Estimates for ideal, clean interfaces

| Compound | Theory | Remark | W_sep [J/m2] |
|---|---|---|---|
| Fm-3m Ag(110) on Fm-3m Au(110) | ML-estimated r²SCAN+rVV10 | - | 2.9 |
| hexagonal TaB2 (0001)/tetragonal Ba2HfS4 (001) | ML-estimated r²SCAN+rVV10 | this method failed a lab check: work of separation | 1.57 |
| CoAl (110) bonded to Al2O3 (11−20) (corundum structure) | ML-estimated r²SCAN+rVV10 | this method failed a lab check: a work of adhesion's change between two substrates | 1.77 |
| trigonal SrMg2Bi2 (10-11)/scheelite HfGeO4 (103) | ML-estimated r²SCAN+rVV10 | - | 1.84 |
| trigonal PtSe2 (0001)/hexagonal MoC (10-11) | ML-estimated r²SCAN+rVV10 | - | 1.46 |
| orthorhombic V3B4 (001)/cubic Laves phase YNi2 (111) | ML-estimated r²SCAN+rVV10 | - | 3.62 |
| cubic ZrB12 (100)/cubic Cu3VS4 (100) | ML-estimated r²SCAN+rVV10 | this method failed a lab check: work of separation | 1.33 |
| Fm-3m PaAs(100) on I4/mcm V5Si3(100) | ML-estimated r²SCAN+rVV10 | - | 3.21 |
| I4/mcm Co2B(110) on P63/mmc Lu(0001) | ML-estimated r²SCAN+rVV10 | - | 4.55 |
| orthorhombic CoGe2 (201)/CrB-type TaB (111) | ML-estimated r²SCAN+rVV10 | - | 3.22 |
| orthorhombic NbB (001)/rhombohedral AgScO2 (0001) | ML-estimated r²SCAN+rVV10 | this method failed a lab check: work of separation | 2.35 |
| R-3m Ti5Al2C3(0001) on Fm-3m DyH2(111) | ML-estimated r²SCAN+rVV10 | - | 2.35 |